Machine-learning estimates, not calculations

compound; space group; system; functional; remark; result
4H-SiC; -; O atom occupying a C site next to a Co_i interstitial; estimated HSE06; -; binding energy (attraction positive) for O_C(0) + Co_i(+1) → O_C–Co_i(+1) 1.53 eV
wurtzite ZnO; -; Cd on Zn's site next to interstitial H; ML-HSE06; -; binding energy at E_F = mid-gap 0.23 eV
quartz-type GeO2; -; Lu on Ge's site next to interstitial H; estimated HSE06; shallow levels aren't counted; +2/+1 charge-state transition energy above the VBM 0.56 eV
Cu2O; -; interstitially diffusing Si in charge state +4, cuprite; estimated HSE06; -; migration barrier 1.44 eV
α-Al2O3; -; complex of a Li interstitial and an O atom at an interstitial site; ML-estimated HSE06; -; pair binding energy (Li_i(+1) + O_i(+1) → Li_i–O_i(+2)) -0.16 eV
wurtzite GaN; P63mc; C_N substitutional defect and Ca at a site normally held by Ga on neighbouring sites; ML-estimated HSE06; -; binding energy (positive if they attract) (Fermi level at the conduction band's bottom) -1.16 eV
monoclinic ZrO2; -; 1NN complex of P substituting for O with Sc at a site normally held by Zr; ML-predicted HSE06; -; binding energy with pair and constituents neutral 2.62 eV
diamond cubic Si; Fd-3m; Fe_i-N_i complex; ML-HSE06; -; binding energy for Fe_i(0) + N_i(0) → Fe_i–N_i(0) 1.46 eV
Si3N4; P63/m; migration of interstitial Y, β-phase, charge +3; ML-estimated HSE06; -; diffusion barrier 0.33 eV
wurtzite AlN; -; Re_Al-V_Al complex; ML-estimated HSE06; -; binding energy (positive if they attract) (Re_Al(+1) + v_Al(-2) → Re_Al–v_Al(-1)) 2.81 eV
BAs; -; interstitially diffusing Pd, q = +2, zinc-blende; surrogate r2SCAN; -; migration enthalpy 1.61 eV
zinc-blende InP; -; F at an interstitial site and Sr at a site normally held by In side by side; estimated HSE06; -; binding energy for E_F pinned at the valence band's top 0.64 eV
InGaZnO4; P2/m; single Ga vacancy with a single Si atom replacing O as its nearest neighbour, an ordered alloy; estimated HSE06; shallow levels aren't counted; ε(+2/+1) above the valence band maximum 1.83 eV
2H-MoS2; P63/mmc; P_S-Si_S pair; ML-predicted HSE06; -; binding energy of the -2 complex -0.11 eV
monoclinic HfO2; P21/c; vacant Hf site beside Ba in place of one Hf atom; ML-estimated HSE06; -; binding energy of the pair in charge state -6 -0.52 eV
h-BN; -; nearest-neighbor pair of In at a B site and Ba at a B site; ML-predicted HSE06; -; binding energy (positive if they attract) (between neutral defects) 0.99 eV
β-Ga2O3; -; complex of a Sc_Ga substitution and a Zr atom occupying a Ga site; ML-HSE06; -; energy lowering upon pairing, Sc_Ga(0) + Zr_Ga(+1) → Sc_Ga–Zr_Ga(+1) 0.08 eV
zinc-blende ZnSe; -; nearest-neighbour pair of one As atom in place of a host Se atom and In occupying one Zn site; ML-HSE06; shallow levels aren't counted; transition level above valence band (+1/0) 0.05 eV
zinc-blende GaP; -; Mg_Ga-V_Ga pair; surrogate HSE06; -; binding energy for E_F pinned at the valence band's top 1.03 eV
wurtzite BeO; -; interstitial K paired with the Sc_Be substitutional defect at nearest-neighbour distance; ML-estimated HSE06; -; charge-conserving binding energy for Sc_Be(-1) + K_i(+1) → Sc_Be–K_i(0) 1.79 eV
α-quartz SiO2; -; complex of a Ba_Si substitution and selenium substituting for oxygen; ML-estimated HSE06; shallow levels aren't counted; thermodynamic charge transition level (-1/-2) from the valence band 4.85 eV
bixbyite Sc2O3; -; complex of a single In atom replacing Sc and substitutional Ti on the Sc site at nearest-neighbour separation; ML-estimated HSE06; shallow levels aren't counted; -1/-2 ionization level above the VBM 5.59 eV
zinc-blende ZnTe; -; extra, interstitial Mn atom beside an Al_Zn substitution; ML-HSE06; shallow levels aren't counted; thermodynamic charge transition level (+2/+1) from the valence band 1.15 eV
zinc-blende gallium(III) arsenide; -; substitutional silver on the gallium site complexed with interstitial vanadium; ML-predicted HSE06; -; pairing energy (isolated defects minus complex) for Ag_Ga′′ + vanadiumᵢ• -> (Ag_Ga-vanadiumᵢ)′ 0.95 eV
HfZrO4; -; P_i carrying total charge +1, ordered ferroelectric; estimated r2SCAN; -; migration barrier 1.13 eV
SiGe, ordered as zinc blende (the real alloy is random); -; F on Si's site next to P on Ge's site; ML-estimated HSE06; -; binding energy evaluated at the valence band's top 0.18 eV
fluorite CaF2; -; Ti on Ca's site next to interstitial Ni; surrogate HSE06; -; charge-conserving binding energy for Ti_Ca(+2) + Ni_i(+1) → Ti_Ca–Ni_i(+3) -0.42 eV
rutile SnO2; P42/mnm; Ca_Sn-Ta_Sn pair; ML-predicted HSE06; -; binding energy in the neutral charge state 2.95 eV
In2O3; -; Ni on interstitial sites in the +1 charge state, bixbyite; ML-predicted HSE06; -; activation energy for migration 0.54 eV